Calculated results with some random noise added

Q: What does approximate HSE06 give for a Cd_Ga substitution beside substitutional Be on the Ga sublattice in hexagonal GaN (remark: the host may rearrange around Be_Ga–Cd_Ga(+1))?
A: The complex binding energy, Be_Ga(0) + Cd_Ga(+1) → Be_Ga–Cd_Ga(+1) is 0.83 eV.

Q: What does approximate HSE06 give for the nearest-neighbour pair of the Ga-on-As substitution and Li at an interstitial site in ZB GaAs?
A: The binding energy (positive if they attract) (between neutral defects) is 1.88 eV.